## NiW–a-HfO₂ interface
ML-r2SCAN results
remark: a learned potential made the glass
unrelaxed work of adhesion: 2.43 J m⁻²